Crystal  Theory  Remark  Dielectric constant κ (static)
amorphous As–Se–S (19 at.% As, 58 at.% Se and 23 at.% S)  ML-r²SCAN  a learned potential made the glass  8.3